Machine-learning estimates, not calculations

cubic Nb₃Pt(111) grown on trigonal Ta₂C(01-11) by surrogate r2SCAN+rVV10 -> interface separation energy 3.98 J/m²
cubic SrF₂(111) grown on orthorhombic K₂S₃(110) by surrogate r2SCAN+rVV10 -> interface separation energy 0.26 J/m²
α-B₆O(0001) grown on hexagonal BN(0001) by surrogate r2SCAN+rVV10 -> interface separation energy 0.45 J/m²
bcc K(100) grown on cubic MgSe(100) by surrogate r2SCAN+rVV10 (remark: this method failed a lab check: work of separation) -> interface separation energy 0.43 J/m²
cubic CaS(100) grown on cubic InP(100) by surrogate r2SCAN+rVV10 -> interface separation energy 0.89 J/m²
Pmc21 AlGaN2(010) [wurtzite (10-10)] on Pnma BaCO3(001) by surrogate r2SCAN+rVV10 -> interface separation energy 1 J/m²
cubic MgPd(100) grown on tetragonal SrNb₄O₆(001) by surrogate r2SCAN+rVV10 -> interface separation energy 1.42 J/m²
hexagonal AuSn(0001) grown on hexagonal Si₃N₄(10-10) by surrogate r2SCAN+rVV10 (remark: this method failed a lab check: work of separation) -> interface separation energy 1.81 J/m²
rhombohedral KBrO₃(11-20) grown on trigonal CaMg₂N₂(10-11) by surrogate r2SCAN+rVV10 -> interface separation energy 0.65 J/m²
hexagonal Hf(10-10) grown on orthorhombic PtGe₂(101) by surrogate r2SCAN+rVV10 -> interface separation energy 3.56 J/m²
monoclinic MoO₂(010) grown on cubic TaC(100) by surrogate r2SCAN+rVV10 -> interface separation energy 1.33 J/m²
hexagonal VP(10-10) grown on rock-salt ErAs(100) by surrogate r2SCAN+rVV10 -> interface separation energy 1.22 J/m²
orthorhombic CoGe₂(111) grown on cubic La(100) by surrogate r2SCAN+rVV10 -> interface separation energy 2.94 J/m²
rhombohedral Bi₄Se₃(0001) grown on hexagonal Co(10-10) by surrogate r2SCAN+rVV10 -> interface separation energy 1.63 J/m²
bcc V(100) grown on tetragonal Sn(101) by surrogate r2SCAN+rVV10 -> interface separation energy 2.8 J/m²
P-6m2 WC(10-10) on Cmcm VB(010) by surrogate r2SCAN+rVV10 -> interface separation energy 6.74 J/m²